Learned estimates of DFT results for possibly hypothetical materials (not simulated directly)

[ML-r²SCAN] Tb3CoB7 in C2/m: elastic stiffness C44 = 139.2 GPa
[ML-r²SCAN] Ti10CrSi2Ge2N7 in P-6m2: optical reflectivity R at 633 nm = 57.4 %
[ML-r²SCAN+U, of the electrons alone, at long wavelengths] W3Pb2O13 in P-1: optical anisotropy Δn = 0.183
[an ML model of an independent-particle absorption spectrum (r²SCAN+rVV10, shifted to HSE06's gap)] NaLiMg2InGaSe6 in P21/c: Δn at 589 nm = 0.083
[ML-r²SCAN] Hg2RhPt3 in P4/mmm: ε_2^inter(1.5 eV) = 29.7
[ML-r²SCAN+rVV10 shifted to the HSE06 gap] MgRu3Si4 in P-1: long-wavelength refractive index = 4.42
[ML-r²SCAN] Sr3Si4AgPd in C2/m: ε_2^inter(5 eV) = 6.41
[ML-r²SCAN] MgPt(GeN)4 in P42/mcm: electron polaron stabilization energy = 36 meV
[ML-r²SCAN+rVV10 shifted to the HSE06 gap] Y3GaSe6 in Cmc21: long-wavelength refractive index = 2.62
[ML-r²SCAN+rVV10 and r²SCAN] Mg2CaSe3 in Cc: maximum thickness-shear-mode (TSM) coupling coefficient k² = 9.8 %
[ML-r²SCAN] Hf2N2Te in Immm: atomisation energy per atom = 6.62 eV per atom
[ML-r²SCAN] MgTi2AlZn2RuRh in P3m1: free-carrier plasma energy without interband screening = 2.29 eV
[ML-r²SCAN] SrScAlTiO6 in R3: m_h* (DOS) = 7.0 m_e
[ML-HSE] Y2NiOsO8 in P-1: predicted smallest direct band-gap energy E_g,dir = 1.22 eV
[ML-r²SCAN] KCu3Ge2 in P6/mmm: vib. free energy (600 K) = -188 meV/atom
[ML-r²SCAN] SrIn2Ge2 in I4/mmm: average interband contribution to Im(ε) in the 800–2500 nm range = 16.0
[ML-r²SCAN] K3AgO2 in Ibam: electron effective mass along c = 0.68 m_e
[ML-r²SCAN] CaYRh4Ga4 in P4/mmm: optical reflectivity R at 650 nm = 56.4 %
[ML-r²SCAN] TiAgAl2 in P4/mmm: DOS(E_F) = 0.464 per eV per atom
[ML-r²SCAN] La2AuZn2 in Amm2: cohesive energy with SOC = 3.36 eV per atom
[ML-r²SCAN+rVV10 shifted to the HSE06 gap] Ge2H6NaO3PSe in P21/c: refractive index at a wavelength of 589 nm = 1.89
[ML-r²SCAN] Na7Ge9Pd15Au2 in C2/c: atomisation energy per atom = 3.81 eV per atom
[ML-r²SCAN+rVV10] BiAl2S4 in P4/nnc: hydrostatic pressure coefficient of the energy gap = -8 meV/GPa
[ML-r²SCAN] Mg4Al2Y3 in C2/m: daylight transmission at 10 nm thickness = 26.9 %